Values estimated by a neural network for possibly hypothetical materials (not simulated directly)

## Fm-3m LaMg3(110) on P63mc AlN(10-10)
ML-r²SCAN+rVV10 with HSE06 band edges results
remark: this method failed a lab check
n-type barrier height: 2.6 eV

## Fm-3m ErAs (100)/R-3m NaErS2 (10-14) interface
ML-r²SCAN+rVV10 with HSE06 band edges results
remark: this method failed a lab check; 4f levels left out
n-type barrier height: 1.0 eV

## Fm-3m Ag (100)/Fm-3m MgSe (100) interface
ML-r²SCAN+rVV10 with HSE06 band edges results
remark: this method failed a lab check
n-type barrier height: 0.7 eV

## R-3m PtCoO2 (01-12)/I41/amd TiO2 (112) interface
ML-r²SCAN+rVV10 with HSE06 band edges results
remark: this method failed a lab check
n-type barrier height: 0.4 eV